Estimates from a network trained on simulations for real and hypothetical materials

ML-r2SCAN with hybrid band edges run on film of a-Ba0.7Mg0.3O on In2AsP (remark: a learned potential made the glass; this method failed a lab check) finished: electron barrier = 2.29 eV